compound, theory, remark, effective work function [eV]
"interface between Pb3Os and a-ZrO2, with 4.5 interfacial O atoms per nm²", ML-r2SCAN, a learned potential made the glass; this method failed a lab check, 4.48
interface between Ga3Al and a-ZrO2, ML-r2SCAN, a learned potential made the glass; this method failed a lab check, 3.81
interface between CoSr and a-HfO2, ML-r2SCAN, a learned potential made the glass; this method failed a lab check, 3.26
Pt3V on amorphous Al2O3, ML-r2SCAN, a learned potential made the glass; this method failed a lab check, 5.00
interface between W3Bi and a-SiO2, ML-r2SCAN, a learned potential made the glass; this method failed a lab check, 4.10
"interface between largely disordered ZnY and a-Al2O3, with 7 interfacial O atoms per nm²", ML-r2SCAN, a learned potential made the glass; this method failed a lab check, 3.35
"interface between WLa and a-Al2O3, with 7 interfacial O atoms per nm²", ML-r2SCAN, a learned potential made the glass; this method failed a lab check, 3.07
interface between Mg3Hf and a-ZrO2, ML-r2SCAN, a learned potential made the glass; this method failed a lab check, 3.52
interface between Sc3Nb and a-SiO2, ML-r2SCAN, a learned potential made the glass; this method failed a lab check, 3.33
interface between Au3Ni and a-SiO2, ML-r2SCAN, a learned potential made the glass; this method failed a lab check, 4.77
"interface between largely disordered Ru3Mo and a-Al2O3, with 2 interfacial O atoms per nm²", ML-r2SCAN, a learned potential made the glass; this method failed a lab check, 4.69
interface between largely disordered Zr3V and a-HfSiO4, ML-r2SCAN, a learned potential made the glass; this method failed a lab check, 3.89
interface between crystalline MoC and a-HfSiO4, ML-r2SCAN, a learned potential made the glass; this method failed a lab check, 4.45
interface between Cr3Nb and a-ZrO2, ML-r2SCAN, a learned potential made the glass; this method failed a lab check, 4.01
interface between CaFe and a-HfSiO4, ML-r2SCAN, a learned potential made the glass; this method failed a lab check, 3.67
crystalline Hf3LuC4 on amorphous HfO2 with 7 O/nm² between them, ML-r2SCAN, a learned potential made the glass; this method failed a lab check, 3.81
crystalline Mo3WTa4 on amorphous Al2O3 with 2 O/nm² between them, ML-r2SCAN, a learned potential made the glass; this method failed a lab check, 4.15
interface between SnAg and a-ZrO2, ML-r2SCAN, a learned potential made the glass; this method failed a lab check, 4.22
NbW on amorphous ZrO2 with 7 O/nm² between them, ML-r2SCAN, a learned potential made the glass; this method failed a lab check, 4.19
interface between crystalline CrNi and a-HfO2, ML-r2SCAN, a learned potential made the glass; this method failed a lab check, 4.30
interface between largely disordered CuSr and a-HfO2, ML-r2SCAN, a learned potential made the glass; this method failed a lab check, 3.33
crystalline Zr3ScN4 on amorphous HfSiO4, ML-r2SCAN, a learned potential made the glass; this method failed a lab check, 3.66
interface between Cd3Fe and a-SiO2, ML-r2SCAN, a learned potential made the glass; this method failed a lab check, 3.82
"interface between crystalline Zr3NbN4 and a-ZrO2, with 7 interfacial O atoms per nm²", ML-r2SCAN, a learned potential made the glass; this method failed a lab check, 4.38
interface between Sr3Pd and a-SiO2, ML-r2SCAN, a learned potential made the glass; this method failed a lab check, 2.85
interface between crystalline W3YC4 and a-ZrO2, ML-r2SCAN, a learned potential made the glass; this method failed a lab check, 3.89
interface between MoMn and a-Al2O3, ML-r2SCAN, a learned potential made the glass; this method failed a lab check, 4.03
interface between Ir3Fe and a-Al2O3, ML-r2SCAN, a learned potential made the glass; this method failed a lab check, 4.91
crystalline Ti3Ru on amorphous HfO2 with 2 O/nm² between them, ML-r2SCAN, a learned potential made the glass; this method failed a lab check, 3.68
interface between Rh3Fe and a-ZrO2, ML-r2SCAN, a learned potential made the glass; this method failed a lab check, 4.66
interface between Zn3Pb and a-HfO2, ML-r2SCAN, a learned potential made the glass; this method failed a lab check, 3.95
interface between crystalline Tc3Al and a-Al2O3, ML-r2SCAN, a learned potential made the glass; this method failed a lab check, 4.47